orthorhombic CaY₂Zr₄O₁₂ (calcium yttrium zirconium oxide) [Cmme] by ML-r²SCAN shifted to the HSE06 gap => refractive index at 589 nm 2.0
triclinic Ga₂MnSeS₃ [P1] by ML-r²SCAN+rVV10 shifted to the HSE06 gap => refractive index at 589 nm 2.5